Compound; Space group; Case; Functional; Remark; Result
Li3NbO4; P-1; -; ML-r2SCAN, over all directions; -; electron band mass 2.9 m₀
silicon yttrium oxynitride glass (Y/(Si+Y) = 0.48, N/(N+O) = 0.27); -; -; ML-hybrid DFT (HSE06); a learned potential made the glass; estimated Eg including tail states 4.47 eV
As1 Ga2 P1; R3m; Mn-on-Ga substitution; ML-hybrid DFT (HSE06); further charges may be stable; transition level ε(0/1-) measured from the VBM 0.20 eV
CdHgSO; P-1; -; ML-r2SCAN+rVV10; -; average linear thermal expansion coefficient at 300 K 7.7 ppm/K
Tl2Ta3HTe6; P63/mcm; -; ML-r2SCAN+rVV10; -; modulus of elasticity in shear 24.5 GPa
Ta0.67Al0.33O2.17 glass; -; -; ML-r2SCAN+rVV10; a learned potential made the glass; mass per unit volume 6.49 g/cm³
B1 C1 N4 Zr6; Imm2; -; ML-DFT (r2SCAN); -; plasma frequency ωp 4.75 eV
K1 Na1 O8 Pb1 V2; R-3m; -; ML-DFT (r2SCAN); -; electron band mass 2.15 m₀
LiIO4·3H2O; P63mc; -; ML-r2SCAN+rVV10; -; ΔEf -0.98 eV per atom
In1 Nb1 O6 Zn2; R3; -; ML-r2SCAN+U; -; modulus of elasticity in shear 66 GPa
junction between β-Ga2O3 and β-AlGaO3 grown on β-Al0.5In0.25Ga1.25O3(−201); -; -; an ML model of a dielectric-dependent hybrid+SOC; this method failed a lab check; Ev(β-Ga2O3) - Ev(β-AlGaO3) 0.17 eV
La3 Sc1; P6_3/mmc; -; ML-DFT (r2SCAN); -; ρ(300 K) 106 uOhm cm
Rb2La2SiSnTe8; P21/m; -; ML-r2SCAN+rVV10; -; ΔEf -1.06 eV per atom
I4/mcm Ba3TiS5(001) on Fm-3m DyH2(111); -; -; ML-r2SCAN+rVV10; this method failed a lab check; work of separation per unit area 0.88 J/m²
In0.875Ga0.125Sb/In0.8125Al0.1875Sb on InSb(110); -; -; ML-HSE06+SOC; this method failed a lab check; Ev(In0.875Ga0.125Sb) - Ev(In0.8125Al0.1875Sb) 0.08 eV
K1 P2 Rb1 Ti1; P3; -; ML-r2SCAN and r2SCAN+rVV10; -; high-frequency relative permittivity 7.20